# Surrogate-model predictions for materials that may not exist

ML-r2SCAN+rVV10 gives C13H13NO2S (P-1) an effective mass (holes) of 9.0 m_0.

ML-r2SCAN+rVV10 gives Cs3AlF6 (Fm-3m) an effective mass (holes) of 9.2 m_0.

ML-r2SCAN meta-GGA predicts that K$_6$SrMg$_2$O$_6$ (R$\bar{3}$c) has an effective mass (holes) of 10.8 m_0.

ML-r2SCAN+rVV10 gives Na2Li3Zr5Ag5Se15 (Pna21) an effective mass (holes) of 0.81 m_0.

ML-r2SCAN meta-GGA predicts that Cd$_2$(OH)$_3$Cl (Pnma) has an effective mass (holes) of 2.61 m_0.

ML-r2SCAN+U predicts that LaVO$_3$ (Pnma) has an effective mass (holes) of 6.7 m_0.

ML-r2SCAN meta-GGA predicts that CaY$_2$AlAgSe$_6$ (Pna2$_1$) has an effective mass (holes) of 1.43 m_0.

ML-r2SCAN+rVV10 predicts that Si$_3$Te$_2$PbSe$_2$ (Cc) has an effective mass (holes) of 0.67 m_0.

ML-r2SCAN+rVV10 predicts that KLi$_2$AsSe$_4$ (I$\bar{4}$2m) has an effective mass (holes) of 1.26 m_0.

ML-r2SCAN+rVV10 predicts that CaBiCuS$_3$ (P2$_1$/m) has an effective mass (holes) of 1.63 m_0.

ML-r2SCAN meta-GGA gives K$_2$NaCo(CN)$_6$ (P2$_1$/c) an effective mass (holes) of 16.8 m_0.

ML-r2SCAN+rVV10 gives AgInOF2 (Pnma) an effective mass (holes) of 5.9 m_0.